Machine-learning estimates for possibly hypothetical materials

amorphous GeAsSbTe (atomic ratio Ge:As:Sb:Te = 4:5:9:82) by ML-r²SCAN+D3 (remark: a learned potential made the glass) → ΔEf 0.08 eV atom⁻¹